Machine-learning estimates, not calculations

Within ML-estimated r2SCAN+rVV10, Pm-3m VIr3(100) on F-43m SiC(111)B (remark: this method failed a lab check: work of separation) is found to have an interface separation energy of 4.89 J/m^2.